Surrogate-model predictions

Task: estimate the ML-estimated r²SCAN+rVV10 result for cubic PdCu3 (100) grown on ferroelectric orthorhombic HfO2 (100) (remark: this method failed a lab check: work of separation).
Answer: work of separation per unit area 1.34 J m-2

Task: estimate the ML-estimated r²SCAN+rVV10 result for monoclinic Ga2O3 (100) grown on cubic CdS (110).
Answer: work of separation per unit area 0.53 J m-2